Estimates from a network trained on simulations for possibly hypothetical materials (not first-principles results)

With ML-r2SCAN, we obtain for a solid solution of lanthanum in ruthenium at a temperature of 800 K a ΔG_seg (bulk → GB) of -1.59 eV.